- SnI2 bilayer: ML-r2SCAN+rVV10 (remark: this method failed a lab check) separation work 0.186 J m⁻²
- bilayer SbTe2: ML-r2SCAN+rVV10 (remark: this method failed a lab check) separation work 0.362 J m⁻²
- bilayer AlSe: ML-r2SCAN+rVV10 (remark: this method failed a lab check) separation work 0.224 J m⁻²
- MgY2S4 bilayer: ML-r2SCAN+rVV10 (remark: this method failed a lab check) separation work 0.314 J m⁻²